Estimates, from a fitted model

Columns: ML-estimated bandgap [electron volts]; ML-estimated Knoop hardness [GPa]; ML-estimated thermal conductivity [W/(m K)]; ML-estimated Debye temperature θ_D [kelvins]
LuSCl: 4.0 2.33 3.9 208
Te0.9Hf0.1: 0.25 1.20 2.3 149
KLa0.4Sm0.6GeSe4: 2.2 2.00 0.75 180
Rb₂MoCu₂S₄: 1.9 2.37 1.5 225
Zn₀.₄₄Mn₀.₅₆Ga₂Se₄: 2.4 2.81 1.9 238
NaNd(WO₄)₂ [I4₁/a]: 4.5 4.56 2.5 318
Fe₁.₀₃Te₀.₅S₀.₅: 0.70 2.39 3.3 233
Ag₃SbS₄: 1.5 1.18 0.49 180
LaS₀.₇₅Se₀.₂₅F: 2.7 4.04 2.4 333
Zn0.6Mg1.4MoSeO7: 4.2 4.61 1.6 340
Sn0.99Cu0.01S2: 2.1 2.30 4.2 230
SrLu₁.₈Ho₀.₂Se₄ [Pnma]: 2.3 2.61 1.4 224
PtCl₀.₃Br₀.₇O [Pmmn]: 1.1 3.45 5.0 175
InAgOS: 1.8 1.95 1.5 225
LaTm₀.₆Bi₀.₄O₃: 3.0 6.3 1.3 344
Rb₆SiTe₅S₉: 2.0 1.21 0.54 159
Rb2MnH9: 3.5 1.41 1.7 253
Cl1.8N0.2C9O12: 3.1 2.04 3.2 249
RbSrVO₄ [Pnma]: 3.8 2.95 1.7 316
Cu₀.₆₇₅Ga₀.₆₂W₀.₀₅₄₈Ge₀.₃₁₀₂S₂: 2.1 4.21 1.9 308
NaSrPSe₄: 2.7 1.46 1.0 195
O₀.₇₈Te₀.₂₂: 3.0 9.4 28 513
CsTeSe₆: 1.4 0.94 0.48 141
K₂ZnSi₂Se₆: 2.9 1.79 0.9 188